Estimates, from a fitted model

For each compound: ML-estimated band gap E_g [electron volts]; ML-estimated ion-clamped dielectric constant
K₃Nb₂AsS₁₁ | 2.06, 5.01
Pr₄(SnS₄)₃ | 1.44, 8.7
Tl₃InTe₃ | 0.69, 13.4
CsBa(BH₄)₃ | 6.44, 2.53
CoCuSe₂ | 0.29, 15.4
Ag₂Se₀.₉S₀.₁ | 0.49, 10.2
Na₃Sr₂Br₇ | 6.21, 2.77
Tl4CuBr6 | 1.78, 5.1
CdH₁₅Br₅N₆ | 4.14, 2.98
Gd₂.₉₂Y₀.₀₈Mg₀.₅SiS₇ [P6₃] | 2.79, 6.3
Ca₀.₁₉Y₀.₃₂F₂.₈₁ | 4.84, 2.25
CuIn₀.₅₄Ga₀.₄₆Se₂ | 1.26, 8.0
CaMn₅S₆O₂₄ [P3̄] | 5.86, 2.68
Cu₀.₂Na₀.₈In₅Se₈ | 1.52, 6.7
AgAsS3 | 2.04, 6.7
CsAsSe₆ | 1.74, 6.2
Nb₃PdO₈ | 1.50, 6.8
TlSmSe₂ | 1.48, 8.0
LaGeAgS₄ | 2.85, 6.3
Cu3IS3Bi6O7 | 1.10, 8.8
Cd₀.₂In₂.₄Ag₀.₃₈₈Cu₀.₀₁₂Te₄ | 0.69, 9.0
Cu₇GeSe₄.₇₅Te₀.₂₅I | 1.31, 8.5
Rb₈SiS₆ [Pmn2₁] | 3.12, 3.25
Tl0.5Cs0.5InTe2.04 | 1.32, 7.7
CsCe2Br6.7Cl0.3 | 3.59, 3.03
Ga2SiS5 | 3.52, 5.3
CsBa₃Ir₂O₉ | 0.32, 6.1
BaTe₄Sb₂ [P2₁/c] | 0.57, 16.0
VNi₂AsO₇ | 2.46, 3.97
RbSmTe₁.₈S₀.₂ | 2.11, 5.9
K₂Ge(AuS₂)₂ | 2.89, 5.00
BaSe0.99S0.01 | 3.52, 4.71